Learned estimates of DFT results for known or invented materials:

| crystal | space group | case | functional | result |
|---|---|---|---|---|
| hexagonal iron germanium telluride(0001) surface | P63/mmc | - | ML-r2SCAN meta-GGA | adsorption energy of O by r2SCAN 1.92 eV |
| trigonal YTi2Ir3(01-12) surface | P-3m1 | - | an ML model of the study of adsorption in HSE06 (starting from r2SCAN's structures) | adsorption energy of H by HSE06 -0.98 eV |
| ScSb | P63/mmc | (0001) surface | ML-r2SCAN meta-GGA | adsorption energy of S by r2SCAN -1.98 eV |
| cubic TaAlSi(110) surface | F-43m | - | ML-RPBE | adsorption energy of H by RPBE -0.49 eV |
| orthorhombic V6MnAl(011) surface | Amm2 | - | ML-r2SCAN meta-GGA | adsorption energy of S by r2SCAN -3.54 eV |
| orthorhombic PdRu2O5(110) surface | Pmn21 | - | ML-RPBE | adsorption energy of H by RPBE -0.92 eV |
| Pd5Ga2Sb | I4/mmm | (114) surface | ML-RPBE | adsorption energy of CO by RPBE -0.82 eV |
| KLaPo2 | R-3m | (10-14) surface | ML-RPBE | adsorption energy of OH by RPBE 0.33 eV |